Sc6TiV2Ge2S8 (I-4, #82) was studied in ML-r2SCAN meta-GGA, where its plasma frequency ωp equals 1.29 eV.

Within ML-r²SCAN+rVV10, from the Fermi surface, LaTe2S (I41/amd) is found to have a ⟨ωp⟩ of 6.63 eV.

AgZr2Zn8 (I4mm, #107) was studied in ML-r2SCAN meta-GGA, where its plasma frequency ωp equals 3.82 eV.

UMn4Ni8 (I4/mmm, #139) was studied in ML-r²SCAN, from the Fermi surface, where its ⟨ωp⟩ equals 2.48 eV.

Sc12Cu5Sn (Immm, #71) was studied in ML-r2SCAN meta-GGA, where its plasma frequency ωp equals 1.44 eV.

Y10C3Sb4 (I4/mmm, #139) was studied in ML-r2SCAN meta-GGA, where its plasma frequency ωp equals 3.16 eV.

Within ML-r2SCAN meta-GGA, La2Mg8Zn3Au (P6/mmm, #191) is found to have a plasma frequency ωp of 3.53 eV.

VMnFeRu (F-43m) was studied in ML-r2SCAN meta-GGA, where its plasma frequency ωp equals 3.03 eV.

Within ML-r2SCAN meta-GGA, TiRhGa (Cmcm) is found to have a plasma frequency ωp of 3.25 eV.

Tb2YTa2Be3Al9Ni7 (P4mm, #99) was studied in ML-r2SCAN meta-GGA, where its Drude plasma frequency calculated with r2SCAN equals 3.44 eV.

Mg6In5Ge (I-4, #82) was studied in ML-r2SCAN meta-GGA, where its plasma frequency ωp equals 5.42 eV.

Within ML-r2SCAN meta-GGA, CoInTaS3 (P21/m, #11) is found to have a plasma frequency ωp of 1.04 eV.